compound	functional	remark	interface separation energy [J m-2]
CaAg(001)/trigonal La₂O₃(0001) interface	ML-r²SCAN+rVV10	this method failed a lab check	0.89
Ti₂N(110)/LaN(100) interface	ML-r²SCAN+rVV10	this method failed a lab check	2.86